# Neural-network predictions for known or invented materials (not first-principles results)

| Formula | Space group | Method | States at Fermi level [per eV per atom] |
|---|---|---|---|
| As2 Ca2 Ge2 Na4 P1 | No. 129 | ML-r2SCAN | 0.19 |